Machine-learning estimates for real and hypothetical materials:

Calculations on Sr5FeCu2 (I4/mcm) with ML-r²SCAN yield an interband ε_2 at 1 eV of 29.6.
Calculations on Zr5Ti2V4In2 (C2/m) with ML-r²SCAN yield an interband ε_2 at 1 eV of 38.3.
With ML-r²SCAN, we obtain for Ru2CuZn (P4/mmm) an interband ε_2 at 1 eV of 45.9.
Calculations on Al2AuSi4 (R-3m) with ML-r²SCAN yield an interband ε_2 at 1 eV of 13.6.
Calculations on Ta5Ag2Si2 (Cmce) with ML-r²SCAN yield an interband ε_2 at 1 eV of 38.6.
With ML-r²SCAN, we obtain for Y3FeIn (Fmmm) an interband ε_2 at 1 eV of 33.1.
Calculations on NaPd3Al3 (R-3m) with ML-r²SCAN yield an interband ε_2 at 1 eV of 29.4.
Calculations on La2Ni2Zn (P4/mbm) with ML-r²SCAN yield an interband ε_2 at 1 eV of 42.9.
With ML-r²SCAN, we obtain for UAl3C3 (P6_3/mmc) an interband ε_2 at 1 eV of 5.8.
With ML-r²SCAN, we obtain for SnAs6Ir6Rh13 (Pm) an interband ε_2 at 1 eV of 42.0.
Calculations on Y2ZrS (R3m) with ML-r²SCAN yield an interband ε_2 at 1 eV of 27.9.
With ML-r²SCAN, we obtain for Ge2Ta3Fe2 (C2/m) an interband ε_2 at 1 eV of 37.0.
Calculations on TlIrOCl4 (C2/m) with ML-r2SCAN+rVV10 yield an interband ε_2 at 1 eV of 4.51.
Calculations on ScPtCu2 (R3m) with ML-r²SCAN yield an interband ε_2 at 1 eV of 27.2.
Calculations on Ca4MgZn10GaAu (I4mm) with ML-r²SCAN yield an interband ε_2 at 1 eV of 43.0.
Calculations on Ni4Sn5 (I4/mmm) with ML-r²SCAN yield an interband ε_2 at 1 eV of 37.4.